formula, space group, system, theory, remark, result
orthorhombic CaNb2O6(100)/orthorhombic GeS(100) interface, -, -, ML-r2SCAN+rVV10 with HSE06 band edges, -, valence band lineup (CaNb2O6 measured from GeS) -1.58 eV
CaV2O6, C2/m, -, ML-HSE06, -, electronic dielectric constant 3.57
Ag2PtNi, #99, -, ML-r2SCAN, without LO-TO splitting, top zone-centre optical mode 228 cm-1
GaPt2Zr2Sb, #122, Mo substitutional on Sb, ML-DD-RSH-CAM, further charges may be stable, charge-state transition level (0/-) referenced to the VBM 0.71 eV